{"compound": "Co4Y2Sr2Ba4O15", "space_group": "P-1", "method": "ML-r2SCAN+U", "hole effective mass [m0]": 15.4}
{"compound": "C20H16N4O16Pr2", "space_group": "Pm", "method": "ML-r2SCAN+rVV10", "hole effective mass [m0]": 9.4}
{"compound": "Lu17Al6VO36", "space_group": "P1", "method": "ML-r²SCAN", "hole effective mass [m0]": 32.0}
{"compound": "Au3YS3", "space_group": "R-3", "method": "ML-r2SCAN+rVV10", "hole effective mass [m0]": 0.91}